| Compound | Symmetry | Theory | Width of hyperbolic range [eV] |
|---|---|---|---|
| Sr2PrMg2Al16Ni8 | P3m1 | ML-r²SCAN | 0.00 |
| Th2BO2 | I4/mmm | ML-r²SCAN | 0.53 |
| Hf4Zr3Al2N8 | Pbam | ML-r²SCAN | 0.00 |
| Sr8Ca4Zn6H3 | R-3m | ML-r²SCAN | 0.00 |
| Li6AlInMo4N6 | P-6m2 | ML-r²SCAN | 0.35 |
| GeIrPt2 | R3m | ML-r²SCAN | 0.00 |
| Mg8Ir2Zn | Cmcm | ML-r²SCAN | 0.00 |
| AlCu4As2 | P42/mnm | ML-r²SCAN | 0.00 |
| Zr3Sc2Pt | I4_1/amd | ML-r²SCAN | 0.00 |
| Ca3In4Zn2 | P2_1/c | ML-r²SCAN | 0.00 |
| AgGa | P4/mmm | ML-r²SCAN | 0.00 |
| Zn3Ni4Ag8Te | I4_1md | ML-r²SCAN | 0.00 |